Estimates, from a fitted model

The ML-estimated shear modulus of FeBrO4 is on the order of 19 GPa.
The standard ML-estimated shear modulus of Mg2B0.044Si0.396Sn0.55Bi0.01 is 47.3 GPa.